Surrogate-model predictions for possibly hypothetical materials (not first-principles results).

| Crystal | Space group | System | Theory | Remark | Result |
|---|---|---|---|---|---|
| GaBiSr$_{2}$S$_{5}$ | Cmc2$_{1}$ | - | ML-r²SCAN+rVV10 | - | electron effective mass 0.4 m₀ |
| PbMn$_{4}$TiO$_{8}$ | P4$_{1}$22 | Ti$_{\mathrm{i}}$ | ML-DFT-HSE06 | further charges may be stable | (0/+) CTL above the VBM 2.4 eV |
| PdF$_{4}$(110)/BaF$_{2}$(111) stack | - | - | ML-r²SCAN+rVV10 with HSE06 band edges | - | E$_{v}$(PdF$_{4}$) - E$_{v}$(BaF$_{2}$) -0.2 eV |
| GdY(PO4)2 | I-4m2 | (211) surface | ML-RPBE | - | RPBE adsorption energy of H 1.1 eV |